Output of a DFT surrogate for known or invented materials (not calculations):

GaSc₂Te [Cmcm]; ML-r2SCAN+rVV10; unscreened plasma frequency: 2.65 eV
Ta₂ZrSc [Amm2]; ML-r²SCAN; unscreened plasma frequency: 3.69 eV
ScTaFe6 [Amm2]; ML-r²SCAN; unscreened plasma frequency: 3.23 eV
Zn3Fe3Ir2Rh8 [Pmma]; ML-r²SCAN; unscreened plasma frequency: 3.23 eV
Ca2Rh5SiNi2 [P4/mbm]; ML-r²SCAN; unscreened plasma frequency: 3.31 eV
Ru₂Co [R3̄m]; ML-r²SCAN; unscreened plasma frequency: 6.26 eV
BiMg3O5 [P63/mmc]; ML-r2SCAN+rVV10; unscreened plasma frequency: 2.00 eV
Co₃Zr₁₀Ho₆C₁₁ [Immm]; ML-r²SCAN; unscreened plasma frequency: 1.65 eV
AgMnLaAs₂ [I4̄m2]; ML-r²SCAN; unscreened plasma frequency: 1.56 eV
Ac2Ni12SnSb2As9 [R3m]; ML-r²SCAN; unscreened plasma frequency: 3.20 eV
Pt₅Zr [Cmmm]; ML-r²SCAN; unscreened plasma frequency: 4.43 eV
AlPtSr [Pnma]; ML-r2SCAN, from the Fermi surface; mean plasma frequency: 3.81 eV
TcTi₃O [P4/mmm]; ML-r²SCAN; unscreened plasma frequency: 3.89 eV
La2Zr3In10Cu5 [Pmmn]; ML-r²SCAN; unscreened plasma frequency: 2.59 eV
PuFeRbS₃ [P2₁/m]; ML-r2SCAN+rVV10; unscreened plasma frequency: 0.40 eV
Ga₂ZnTi [P4/mmm]; ML-r²SCAN; unscreened plasma frequency: 5.45 eV
Ni12AgPd15Pt2 [P4/mmm]; ML-r²SCAN; unscreened plasma frequency: 5.37 eV
Ca6Zn6AsPt9Rh4 [Pmm2]; ML-r²SCAN; unscreened plasma frequency: 3.19 eV
FeLaC [C2/m]; ML-r²SCAN; unscreened plasma frequency: 1.97 eV
Bi₂Au₈Ca [Pnnm]; ML-r²SCAN; unscreened plasma frequency: 3.92 eV
ZnGe₁₃Ta₁₇P [P1]; ML-r²SCAN; unscreened plasma frequency: 2.33 eV
Rh₃Sr₃Sb₄ [I4̄3d]; ML-r2SCAN+rVV10; unscreened plasma frequency: 2.32 eV
Ag2HgAl2 [I4/mmm]; ML-r2SCAN+rVV10, from the Fermi surface; mean plasma frequency: 7.36 eV
Al₂NiFe [R3̄m]; ML-r²SCAN; unscreened plasma frequency: 3.09 eV